Task: estimate the ML-HSE06 result for Ba8Y4Si4Te5Se17 in P-1.
Answer: ε_∞ 5.93

Task: estimate the ML-r2SCAN result for BeHg2CaSe4 in P-42_1m.
Answer: r2SCAN-calculated ε_inf 7.34

Task: estimate the ML-r2SCAN result for Mg2Sn2AsP3 in Cc.
Answer: ε_∞ 8.5

Task: estimate the ML-r2SCAN and r2SCAN+rVV10 result for NdNaTe2 in P-42_1m.
Answer: ε_∞ 7.16

Q: What does ML-r2SCANh give for Sr2ErNbO6 in P2_1/c?
A: The ε_∞ is 4.08.

Q: What does ML-HSE06 give for Hf2Al2Cr2Cu2S11 in Pm?
A: The ε_∞ is 7.29.

Q: What does ML-HSE06 give for Ba2Li2Hf4Sn3O17 in P21/m?
A: The ε_∞ is 3.64.

Q: What does ML-r2SCAN give for Be2CdGa9As3Se12 in P6_3/mmc?
A: The ε_∞ is 7.36.

Task: estimate the ML-r2SCAN result for Zn7SiB7As2N11 in P-1.
Answer: ε_∞ 5.11

Task: estimate the ML-HSE06 result for TaOI2 in C2/m.
Answer: ε_∞ 6.31

Q: What does ML-HSE06 give for AlFe2OF8 in Fd-3m?
A: The ε_∞ is 2.73.

Task: estimate the ML-r2SCAN result for KLiSm6SiGeTe14 in P-1.
Answer: ε_∞ 8.2

Q: What does ML-PBE0 give for Sr3Eu2Ga4O12 in P-1?
A: The ε_∞ is 3.25.

Q: What does ML-HSE06 give for CuZn3InS5 in C222_1?
A: The ε_∞ is 5.65.

Q: What does ML-r2SCANh give for CaTiO3 in R-3?
A: The ε_∞ is 4.10.

Q: What does ML-HSE06 give for Sr4Bi2O in I4mm?
A: The ε_∞ is 7.90.